At the ML-DFT (r2SCAN) level, KVO2(SO4)·H2O (space group #14) shows a hole mass of 14.6 m_e.

According to ML-r²SCAN+rVV10, C6H12SrN2O4 (space group #14) has a hole mass of 7.6 m_e.

According to ML-DFT (r2SCAN), HgCu2AsSeS3 (space group #8) has a hole mass of 0.94 m_e.

At the ML-r²SCAN+rVV10, averaged at 300 K level, InAl2Nb4DyO16 (space group #5) shows a mean hole mass of 3.8 mₑ.

According to ML-r²SCAN+rVV10, NbCuBaS4 (space group #82) has a hole mass of 2.51 m_e.

At the ML-r²SCAN+rVV10 level, Ca2BeSi2O7 (space group P-421m) shows a hole mass of 4.7 m_e.

According to ML-DFT (r2SCAN), ZrAg2BaF8 (space group #47) has a hole mass of 13.4 m_e.

According to ML-r²SCAN+rVV10, Sc2Ag2Te3Se (space group Cm) has a hole mass of 0.35 m_e.

At the ML-r²SCAN+rVV10 level, ordered Na1.5Li0.5PuSe3 (space group #12) shows a hole mass of 2.59 m_e.

According to ML-DFT (r2SCAN), CuTl6F12 (space group #148) has a hole mass of 5.9 m_e.

According to ML-DFT (r2SCAN), Zn2AlSbO6 (space group #15) has a hole mass of 2.94 m_e.

At the ML-DFT (r2SCAN) level, TaInCa2O6 (space group #161) shows a hole mass of 3.4 m_e.